Estimated by a model fitted to DFT

At the estimated HSE06 level, the V_Ga-Na_i pair in CuAu-I ordered InGaAs2 (P-4m2) (an ordered alloy) shows a binding energy at E_F = the valence band's top of 0.62 eV.

According to ML-predicted HSE06, the Li_Mg-Cr_i pair in rock-salt MgO has a complex binding energy for total charge +1 of 1.45 eV.

At the ML-estimated HSE06 level, the nearest-neighbour pair of Ca on the Al sublattice and substitutional Li on the Al site in α-Al2O3 (R-3c) shows a binding energy (attraction positive) for Ca_Al(-1) + Li_Al(0) → Ca_Al–Li_Al(-1) of 1.06 eV.

According to ML-estimated HSE06, a complex of arsenic at an oxygen site and a hafnium vacancy in m-HfO2 has a fixed-charge binding energy (q = -5) of 0.35 eV.

According to surrogate HSE06, one Li atom in an interstitial position paired with a single H interstitial at nearest-neighbour distance in diamond cubic Si (Fd-3m) has a neutral-state association energy of 1.59 eV.

According to surrogate HSE06, the nearest-neighbour configuration of Ga at an interstitial site and the I-on-O substitution in monoclinic Ga2O3 has a complex binding energy, I_O(+2) + Ga_i(+3) → I_O–Ga_i(+5) of -1.47 eV.

At the ML-estimated HSE06 level, the Te-on-N substitution immediately neighbouring one H atom in an interstitial position in β-Si3N4 shows a binding energy (positive if they attract) (Te_N(+1) + H_i(+1) → Te_N–H_i(+2)) of -0.44 eV.

At the surrogate HSE06 level, an extra, interstitial nitrogen atom beside substitutional nitrogen on the oxygen sublattice in wurtzite ZnO shows a binding energy associated with N_O(-1) + N_i(0) → N_O–N_i(-1) of 0.39 eV.

According to ML-predicted HSE06, the S_O substitutional defect adjacent to one Sb atom in place of a host Zr atom in HfZrO4 (Pc) (an ordered alloy) has an association energy for S_O(0) + Sb_Zr(-1) → S_O–Sb_Zr(-1) of 0.59 eV.

At the estimated HSE06 level, the 1NN complex of interstitial Li with substitutional Se on the As site in zinc-blende GaAs shows an energy gain upon Se_As(+1) + Li_i(+1) + 2 e⁻ → Se_As–Li_i(0) of -0.12 eV.

According to ML-estimated HSE06, a complex of a S_O substitution and substitutional Sb on the Ge sublattice in rutile GeO2 (P42/mnm) has a binding energy (positive if they attract) (S_O(0) + Sb_Ge(+1) → S_O–Sb_Ge(+1)) of -0.05 eV.

According to ML-HSE06, a single H interstitial paired with Si substituting for O at nearest-neighbour distance in monoclinic ZrO2 has an energy gain upon Si_O(-2) + H_i(-1) → Si_O–H_i(-3) of 0.03 eV.